Surrogate-model predictions

- diamond cubic Si in Fd-3m, Bi on Si's site next to interstitial K: surrogate HSE06 stabilization energy of the pair in Bi_Si(0) + K_i(+1) + e⁻ → Bi_Si–K_i(0) 0.11 eV
- crystalline InGaZnO4, with Ga and Zn ordered in rows, magnesium substituting for zinc beside silver substituting for indium: surrogate HSE06 binding energy (positive if they attract) (between neutral defects) 0.06 eV
- diamond, Ti atom occupying a C site beside an Al_C substitution: estimated HSE06 binding energy (positive if they attract) (between neutral defects) 1.54 eV
- monoclinic ZrO2, Ba_Zr-C_i complex: surrogate HSE06 binding energy with the Fermi level at mid-gap 2.35 eV
- cubic Y2O3 in Ia-3, first-neighbour pair formed by the F-on-O substitution and the As_Y substitutional defect: estimated HSE06 fixed-charge binding energy for As_Y(-2) + F_O(+1) → As_Y–F_O(-1) 1.25 eV
- 4H-SiC in P63mc, complex of Al substituting for Si and the K interstitial at nearest-neighbour separation: ML-predicted HSE06 binding energy for Al_Si(-1) + K_i(+1) → Al_Si–K_i(0) 0.66 eV
- wurtzite AlN, empty Al lattice site immediately neighbouring Si on the N sublattice: surrogate HSE06 stabilization energy of the pair in Si_N(-1) + v_Al(-3) → Si_N–v_Al(-4) -0.37 eV
- h-BN in P63/mmc, one Sn atom in place of a host B atom and interstitial Cu side by side: ML-HSE06 binding energy evaluated at the valence band's top -1.47 eV
- zinc-blende ZnSe, nearest-neighbour pair of Nb substituting for Zn and a single Mg atom replacing Zn: ML-HSE06 binding energy (positive if they attract) (Mg_Zn(0) + Nb_Zn(+1) → Mg_Zn–Nb_Zn(+1)) 0.1 eV
- tetragonal SrTiO3, Ge on Sr's site next to Sb on Sr's site: surrogate HSE06 binding energy with pair and constituents neutral 0.34 eV
- zinc-blende SiGe, As_Si-W_Si complex, an ordered alloy: ML-predicted HSE06 reaction energy gain for As_Si(+1) + W_Si(-1) → As_Si–W_Si(0) 0.35 eV
- β-Si3N4, C occupying one Si site in the first coordination shell of Lu at a site normally held by Si: surrogate HSE06 stabilization energy of the pair in C_Si(-2) + Lu_Si(-1) → C_Si–Lu_Si(-3) 0.26 eV
- quartz (SiO2) in P3221, one Se atom in place of a host O atom paired with a single O interstitial at nearest-neighbour distance: ML-HSE06 binding energy (positive if they attract) (Fermi level at the conduction band's bottom) 0.88 eV
- monoclinic HfO2 in P21/c, Hf in place of one O atom paired with a N_i interstitial: surrogate HSE06 binding energy with pair and constituents neutral 4.59 eV
- bulk 2H-MoS2, substitutional beryllium on the molybdenum sublattice paired with titanium substituting for molybdenum: ML-estimated HSE06 binding energy (positive if they attract) (between neutral defects) 0.63 eV
- wurtzite GaN in P63mc, substitutional Li on the Ga site and Hf substituting for Ga side by side: ML-HSE06 binding energy of the complex formed via Hf_Ga(+1) + Li_Ga(-2) → Hf_Ga–Li_Ga(-1) 1.19 eV